Estimates, from a fitted model

Columns: ML-estimated energy gap [eV]; ML-estimated melting point [K]; ML-estimated coefficient of linear thermal expansion [10⁻⁶/K]; ML-estimated volume per atom V₀ [Å³ per atom]
Al$_2$GeTe$_3$, 1.34, 1100, 13.6, 30
CuSeF, 1.56, 740, 18.3, 16.4
CsPbBr0.28Cl2.72, 2.87, 810, 28.1, 35
KAlSnS4, 2.92, 1100, 19.4, 27
NaGaS$_2$, 3.55, 1200, 16.4, 22
In$_{2.0642}$Ga$_{0.0209}$S$_3$, 2.15, 1300, 12.4, 23
K$_9$Bi$_{13}$O$_{24}$, 2.75, 1100, 21.3, 19.0
EuMoBrS$_4$, 1.35, 1100, 17.3, 25
Tl0.71In0.8Sn0.29Se2, 1.66, 900, 12.7, 29
AlO, 3.61, 1900, 7.8, 12.2
PbTaO$_2$Br, 1.76, 1200, 13.3, 19.1
Bi$_2$S$_{0.08}$Se$_{2.92}$, 0.46, 970, 15.3, 28
P$\bar{3}$ Tl$_2$GeAs$_2$O$_6$, 3.15, 850, 18.6, 17.1
R$\bar{3}$ CrGeSe$_3$, 0.99, 1100, 11.1, 22
CsAgZrSe$_3$, 1.13, 1300, 20.2, 28
Pb$_{0.97}$Sn$_{0.03}$S, 0.40, 1300, 21.1, 26